According to ML-r2SCAN, the (Ga_C + C_Ga) defect complex in Ca$_3$Ga$_2$C$_3$O$_{12}$ [Ia$\bar{3}$d, #230] (charge: 0) has an energy cost of swapping two nearby atoms of 3.28 eV.

At the ML-r2SCAN level, Pt5Ga3 on β-Ga2O3(100) shows an interfacial energy of 1.31 J m⁻².

According to ML-r²SCAN with hybrid band edges, an InGaAs$_2$ channel with an amorphous Sm$_{0.7}$Y$_{0.3}$O$_{1.5}$ dielectric (remark: a learned potential made the glass; this method failed a lab check; 4f levels left out) has an electron injection barrier of 2.43 eV.

According to ML-r²SCAN+U, copper(II) metaborate [I$\bar{4}$, #82] has a hole mass of 6.5 m₀.

According to ML-r²SCAN, averaged at 300 K, over all directions, Bi$_2$O$_2$(TiO$_3$) [Aem2, #39] has an average hole effective mass of 2.18 m₀.

According to ML-r2SCAN, the interface between Cr$_3$Ga and AlAs (110) has an interfacial energy of 1.78 J m⁻².

At the ML-r²SCAN+rVV10 with HSE06 band edges level, 1L-SnO/CoSi$_2$ (110) (remark: this method failed a lab check) shows an electron injection barrier of 1.59 eV.

According to ML-r2SCAN, Hf2Ru2C3 [C2/m] has an estimated band gap of 0.00 eV.

At the ML-r2SCAN level, Rb$_{10}$O (111) [P4/mmm, #123] shows a surface energy per unit area of 0.07 J m⁻².

At the ML-r²SCAN+rVV10 level, the (001) surface of Al2Si11P2Se3S17 [C2/m] shows an E$_{vac}$ − E$_{VBM}$ of 5.77 eV.

According to ML-r2SCAN, Mn$_7$Zn$_8$SnGe$_8$ (111) [Cmcm, #63] has an electron work function of 4.34 eV.

At the ML-DD-RSH-CAM level, Va$_\text{O}$ in strontium yttrium niobate [Fm$\bar{3}$m, #225] (remark: further charges may be stable) shows a (+/0) thermodynamic transition level above the valence band edge of 5.05 eV.